ML estimates for possibly hypothetical materials (not calculations):

crystal & space group & method & result \\
\hline
tetragonal YRhNiGa2 & P4/nmm & ML-DFT (r2SCAN) & shear elastic modulus 41.2 GPa \\
monoclinic Ba5Mg2As4O2 & C2/m & ML-r2SCAN+rVV10 & predicted bandgap energy 0.48 eV \\